ML-HSE06 + SOC predicts that In0.1875Ga0.8125As/In0.4375Ga0.5625As0.4375P0.5625 on GaP0.5Sb0.5(001) (remark: this method failed a lab check) has a ΔE_v (first layer relative to the second layer) of 0.2 eV.
ML-r2SCAN gives a neutral tungsten monovacancy in Pt2 Rh3 W3 [Pmmm] (μ_W at the W-rich limit) an E_form of 1.4 eV.